Estimates for ideal, clean interfaces

With ML-predicted r²SCAN+rVV10, we obtain for fcc copper(110) on a rock-salt lithium iodide (111) substrate (remark: this method failed a lab check: work of separation) a work of separation of 0.83 J/m².

With ML-predicted r²SCAN+rVV10, we obtain for P6422 TaSi2(0001) on Fm-3m RbH(100) (remark: this method failed a lab check: work of separation) a work of separation of 1.2 J/m².

Calculations on P63/mmc Tl(0001) on C2/m CoGe(001) with ML-predicted r²SCAN+rVV10 yield a work of separation of 1.97 J/m².

With ML-predicted r²SCAN+rVV10, we obtain for trigonal GST(0001) on a zinc-blende zinc telluride (111)A substrate a work of separation of 0.33 J/m².

With ML-predicted r²SCAN+rVV10, we obtain for orthorhombic titanium monosilicide (110) on a β-TeO3(01-12) substrate (remark: this method failed a lab check: work of separation) a work of separation of 6.25 J/m².

With ML-predicted r²SCAN+rVV10, we obtain for I4/mcm Mo2B(211) on I-42d AgAlTe2(110) (remark: this method failed a lab check: work of separation) a work of separation of 1.76 J/m².

With ML-predicted r²SCAN+rVV10, we obtain for Cmc21 BaZnF4(010) on Pnma GaO2H(100) a work of separation of 0.48 J/m².

With ML-predicted r²SCAN+rVV10, we obtain for Cc Cu2GeS3(010) on Fm-3m SrO(100) a work of separation of 0.77 J/m².

Calculations on Fm-3m Cu(111) on Immm Na2PtO2(001) with ML-predicted r²SCAN+rVV10 (remark: this method failed a lab check: work of separation) yield a work of separation of 0.79 J/m².

With ML-predicted r²SCAN+rVV10, we obtain for delafossite PtCoO2(01-12) on an orthorhombic barium zinc fluoride (010) substrate (remark: this method failed a lab check: work of separation) a work of separation of 0.73 J/m².

Calculations on Fm-3m Cu(100) on P-3m1 CaMg2As2(0001) with ML-predicted r²SCAN+rVV10 (remark: this method failed a lab check: work of separation) yield a work of separation of 1.41 J/m².

Calculations on tetragonal copper dialuminide (101) on a hexagonal Pt2Si3(10-10) substrate with ML-predicted r²SCAN+rVV10 yield a work of separation of 2.27 J/m².